Predictions of a model fitted to DFT (not calculations)

formula	space group	method	remark	result
GaLiO₆Si₂ clinopyroxene	C2/c	ML-DFT-r2SCAN	-	electronic permittivity 2.9
Co₂LaTi₂	I4/mmm	ML-DFT-r2SCAN	-	bulk modulus 105 GPa
GaGe₂LiO₆	Cc	ML-HSEsol	without LO-TO splitting	highest zone-center phonon frequency 945 cm⁻¹
amorphous W₅₈Nb₂₁Ta₂₁	-	ML-DFT-r2SCAN	a learned potential made the glass	formation energy 0.3 eV/atom